Output of a DFT surrogate for possibly hypothetical materials (not first-principles results):

PbScPuO6 (P-31c), neutral O vacancy, O-rich | ML-r2SCAN | ΔE_f: 2.50 eV
TaVO5 (Pnma), neutral vacancy on the vanadium sublattice, V-rich conditions | ML-r2SCAN | ΔE_f: 12.83 eV
Mn4CoZnN2 (P-6m2), neutral vacancy on the N sublattice, N-rich conditions | ML-PBEsol | ΔE_f: 1.27 eV
PdPr2Ir2 (Immm), neutral Pr vacancy, Pr-rich | ML-r2SCAN | ΔE_f: 3.53 eV
Ru3Ir5 (Cmmm), neutral vacancy on the Ru sublattice, Ru-rich conditions | ML-r2SCAN | ΔE_f: 2.10 eV
Mg2HgSe3 (Fdd2), neutral vacancy on the Hg sublattice, Hg-rich conditions | ML-r2SCAN | ΔE_f: 2.92 eV
MnFeNi6 (Fm-3m), neutral vacancy on the Mn sublattice, Mn-rich conditions | ML-r2SCAN | ΔE_f: 2.58 eV
CaAl2Sn (P4/mmm), neutral Sn vacancy, Sn-rich | ML-r2SCAN | ΔE_f: 0.80 eV
HfNb2Se6 (C2/m), neutral vacancy on the Se sublattice, Se-rich conditions | ML-r2SCAN | ΔE_f: 2.32 eV
BaSnAs2 (I-42d), neutral vacancy on the As sublattice, As-rich conditions | ML-r²SCAN+rVV10 | ΔE_f: 1.36 eV
MgRh5P (P4/mmm), neutral vacancy on the Mg sublattice, Mg-rich conditions | ML-r2SCAN | ΔE_f: 3.29 eV
Cu3TaSn3S4 (P-43m), neutral vacancy on the S sublattice, S-rich conditions | ML-r2SCAN | ΔE_f: 3.04 eV
AgHoO2 (R-3m), neutral vacancy on the O sublattice, O-rich conditions | ML-r2SCAN | ΔE_f: 4.72 eV
V5Si (Cmmm), neutral vacancy on the vanadium sublattice, V-rich conditions | ML-r2SCAN | ΔE_f: 2.00 eV
Y4HfCo5 (P4/mmm), neutral Y vacancy, Y-rich | ML-r2SCAN | ΔE_f: 2.81 eV
CaZnBi4O8 (R-3m), neutral O vacancy, O-rich | ML-HSE06+D3 | ΔE_f: 2.98 eV
LiBaAs (Pnma), neutral vacancy on the As sublattice, As-rich conditions | ML-r2SCAN | ΔE_f: 3.88 eV
CoSO4 (Cmcm), neutral Co vacancy, Co-rich | ML-r2SCAN | ΔE_f: 4.80 eV
BiInS3 (R3m), neutral vacancy on the S sublattice, S-rich conditions | ML-HSE06+D3 | ΔE_f: 1.93 eV
PtGeS4 (P2/m), neutral vacancy on the S sublattice, S-rich conditions | ML-r²SCAN+D4 | ΔE_f: 1.75 eV
Cu2CdSnTe2Se2 (C2), neutral Se vacancy, Se-rich | ML-r²SCAN+rVV10 | ΔE_f: 1.93 eV
HfCO4 (P1), neutral vacancy on the C sublattice, C-rich conditions | ML-r2SCAN | ΔE_f: 6.65 eV
tetragonal molybdenum monoboride, neutral vacancy on the Mo sublattice, Mo-rich conditions | ML-r2SCAN | ΔE_f: 2.49 eV
germanium oxide (P42/nmc), neutral vacancy on the O sublattice, O-rich conditions | ML-r²SCAN+rVV10 | ΔE_f: 3.89 eV
LaAlSi3O9 (P-1), neutral vacancy on the O sublattice, O-rich conditions | ML-r2SCAN | ΔE_f: 5.66 eV
YPd3Au4 (I4/mmm), neutral vacancy on the Pd sublattice, Pd-rich conditions | ML-r2SCAN | ΔE_f: 0.83 eV
BaScO(AsO4) (C2/c), neutral vacancy on the O sublattice, O-rich conditions | ML-r2SCAN | ΔE_f: 2.38 eV
Al2Cr2PdPtO10 (Pbam), neutral vacancy on the O sublattice, O-rich conditions | ML-r²SCAN+U | ΔE_f: 2.78 eV
GaAlSiO4 (Pna21), neutral vacancy on the Ga sublattice, Ga-rich conditions | ML-r2SCAN | ΔE_f: 1.33 eV
Tl2ZrPoO6 (R3), neutral vacancy on the O sublattice, O-rich conditions | ML-r2SCAN | ΔE_f: 2.20 eV
VSiF6 (R-3), neutral vacancy on the vanadium sublattice, V-rich conditions | ML-r²SCAN+U | ΔE_f: 3.62 eV
In3Zr6N4 (P63/mmc), neutral vacancy on the N sublattice, N-rich conditions | ML-r2SCAN | ΔE_f: 3.78 eV